Machine-learning estimates, not calculations

- tetragonal zirconium dioxide, diffusion of the Se$_{\mathrm{O}}$-v$_{\mathrm{O}}$ complex, q=+2: ML-r2SCAN migration barrier 2 eV
- c-boron nitride, missing boron atom paired with barium on the boron site: ML-estimated HSE06 binding energy (Ba$_{\mathrm{B}}$′ + v$_{\mathrm{B}}$′ ⇌ (Ba$_{\mathrm{B}}$–v$_{\mathrm{B}}$)′′, isolated defects minus complex) 2.78 eV
- tetragonal STO in I4/mcm, phosphorus on the strontium site paired with boron on the titanium site: ML-HSE06 binding energy (B$_{\mathrm{Ti}}$′ + P$_{\mathrm{Sr}}^{•••}$ ⇌ (B$_{\mathrm{Ti}}$–P$_{\mathrm{Sr}}$)$^{••}$, isolated defects minus complex) 0.61 eV
- alpha-aluminum oxide, carbon on the aluminum site paired with beryllium on the aluminum site: ML-predicted HSE06 binding energy (neutral pair from neutral constituents, isolated defects minus complex) 4.59 eV
- wurtzite gallium nitride, sodium interstitial paired with a nitrogen interstitial: ML-HSE06 binding energy (N$_{\mathrm{i}}^{•}$ + Na$_{\mathrm{i}}^{•}$ ⇌ (N$_{\mathrm{i}}$–Na$_{\mathrm{i}}$)$^{••}$, isolated defects minus complex) -0.38 eV
- 4H-silicon carbide, nitrogen interstitial paired with the cobalt interstitial: ML-HSE06 (remark: shallow levels aren't counted) transition level ε(0/+1) measured from the VBM 1.51 eV
- α-quartz silica, iron on the silicon site paired with arsenic on the silicon site: ML-predicted HSE06 binding energy (As$_{\mathrm{Si}}$′ + Fe$_{\mathrm{Si}}$′ ⇌ (As$_{\mathrm{Si}}$–Fe$_{\mathrm{Si}}$)′′, isolated defects minus complex) -0.56 eV
- baddeleyite-type hafnia, vanadium interstitial paired with titanium on the hafnium site: ML-predicted HSE06 binding energy (neutral pair from neutral constituents, isolated defects minus complex) 1.2 eV
- zinc-blende CdTe in F-43m, C on Te's site next to Ti on Cd's site: surrogate HSE06 binding energy (C$_{\mathrm{Te}}$′′ + Ti$_{\mathrm{Cd}}^{×}$ ⇌ (C$_{\mathrm{Te}}$–Ti$_{\mathrm{Cd}}$)′′, isolated defects minus complex) 0.28 eV
- alpha-quartz germania, hydrogen interstitial paired with cadmium on the germanium site: surrogate HSE06 binding energy (neutral pair from neutral constituents, isolated defects minus complex) 5 eV
- wurtzite AlN in P63mc, Hf on Al's site next to interstitial Be: ML-HSE06 binding energy (Hf$_{\mathrm{Al}}$′ + Be$_{\mathrm{i}}^{×}$ ⇌ (Hf$_{\mathrm{Al}}$–Be$_{\mathrm{i}}$)′, isolated defects minus complex) 1.21 eV
- zinc-blende gallium arsenide in F-43m, manganese on the gallium site paired with iron on the gallium site: ML-predicted HSE06 (remark: shallow levels aren't counted) transition level ε(0/+1) measured down from the CBM 1.2 eV